Au3YZn9 (C2/m, No. 12), (401) facet by ML-RPBE -> H adsorption energy (RPBE) 0.0 eV
Ca3Mg3Sc2Ta6N16 (P-1) by ML-DFT-r2SCAN -> effective mass (holes) 0.9 mₑ
Zn0.4375Cd0.125Mg0.4375S0.125Se0.8125Te0.0625/In0.1875Al0.75Ga0.0625P on InP(001) by ML-HSE06 with spin–orbit coupling (remark: this method failed a lab check) -> CBM of In0.1875Al0.75Ga0.0625P relative to Zn0.4375Cd0.125Mg0.4375S0.125Se0.8125Te0.0625 -0.2 eV
YPdCuSn (F-43m) by ML-DFT-r2SCAN -> estimated band gap 0.0 eV